Estimated by a model fitted to DFT

wurtzite BeO, F substituting O and migrating via a O vacancy in the +3 charge state
functional: ML-HSE06
diffusion barrier: 1.95 eV

CdTe (space group F-43m), S migration by the interstitial mechanism, zinc-blende, charge -2
functional: estimated r2SCAN
energy barrier for diffusion (excluding formation): 1.07 eV

SiC (space group F-43m), Sc hopping via vacancies, 3C, on Si's site, paired with a vacancy of Si, charge -1
functional: ML-predicted r2SCAN
rate-limiting migration barrier: 4.27 eV

GaP (space group F-43m), C_P-V_P pair in charge state +2, zinc-blende
functional: ML-estimated r2SCAN
activation energy for migration: 2.43 eV

In2O3, As_O + V_O complex carrying total charge +1, bixbyite
functional: ML-estimated r2SCAN
migration barrier: 2.36 eV

monoclinic ZrO2, Co interstitial, q = 0
functional: ML-predicted r2SCAN
rate-limiting migration barrier: 2.05 eV

Si (space group Fd-3m), Zr interstitial, q = +1, diamond-cubic
functional: ML-estimated HSE06
long-range migration barrier: 2.47 eV

GeO2 (space group P3121), Co interstitial [0], α-quartz
functional: estimated r2SCAN
activation energy for migration: 0.26 eV